Machine-learning estimates, not calculations

Task: estimate the ML-HSE06 result for a Co_i-Be_Hf pair in baddeleyite-type hafnium oxide.
Answer: association energy (isolated defects minus complex) for neutral pair from neutral constituents 6.54 eV

Task: estimate the ML-estimated r²SCAN result for N migration by the interstitial mechanism in YOF [R-3m] (rhombohedral, charge +3).
Answer: migration barrier 1.11 eV